Estimates, from a fitted model

# ML-estimated high-frequency dielectric constant; ML-estimated Debye temperature Θ_D [kelvin]; ML-estimated melting point [K]; ML-estimated highest phonon frequency [cm⁻¹]; ML-estimated band gap [eV]
Mo(AgF$_{4}$)F: 2.67 220 736 664 2.3
Na$_{2}$AsI$_{5}$: 5.5 130 598 204 1.9
Yb$_{2}$FeWO$_{6}$: 6.3 380 1849 685 1.0
LiNbSiO5: 3.68 570 1516 1080 4.4
MgVO$_{2}$: 4.05 760 2497 547 2.4
Ce2Ga2Se7: 7.2 220 1362 264 1.5
La$_{2}$Ru$_{1.4}$Zr$_{0.6}$S$_{7}$: 10.7 310 1571 401 0.75
KNi$_{2}$Sb$_{5}$O$_{10}$: 4.12 250 1117 742 2.5
TmTi0.75Mn0.25O3: 4.55 460 2025 715 1.9
Nb$_{2}$NiS$_{5}$: 22.7 300 1394 426 0.28
Cu$_{4}$N$_{6}$O$_{19}$: 2.83 260 505 1684 3.3
K$_{7}$BiIn$_{12}$: 18.6 170 780 179 0.29
Al$_{0.512}$Sn$_{0.128}$In$_{0.13}$Ga$_{0.23}$N: 4.77 620 1979 794 3.4
Sm$_{2}$NiS$_{4}$: 8.5 300 1657 354 1.3
Bi$_{0.52}$O$_{4}$VY$_{0.48}$: 4.92 370 1528 891 2.6
AlN$_{0.92}$Ga$_{0.08}$: 4.31 870 2393 788 5.5